ML-r2SCAN+U predicts that F₁₁Ni₆O (Amm2) has an E(next same-spin CB) − E(lowest CB) of 1.6 eV. ML-r2SCAN+rVV10 predicts that Ba₂S₆Tl₃U (P1) has an E(next same-spin CB) − E(lowest CB) of 0.0 eV. ML-r2SCAN+U+rVV10 gives CrCs₂F₆Na (Fm3̄m) an E(next same-spin CB) − E(lowest CB) of 0.1 eV. ML-r2SCAN+U gives SrCo3(HPO4)2(PO4) (C2/c) an E(next same-spin CB) − E(lowest CB) of 0.0 eV. ML-r2SCAN+U+rVV10 predicts that Br₆Hg₂Mn (P3̄1m) has an E(next same-spin CB) − E(lowest CB) of 0.9 eV. ML-r2SCAN+U gives Br₈K₆V (Fm3̄m) an E(next same-spin CB) − E(lowest CB) of 0.2 eV. ML-r2SCAN gives Ac₂PuS₅ (Pnma) an E(next same-spin CB) − E(lowest CB) of 0.0 eV. ML-r2SCAN+U predicts that Co₂CrLa₄O₁₂Ru (P1̄) has an E(next same-spin CB) − E(lowest CB) of 0.1 eV.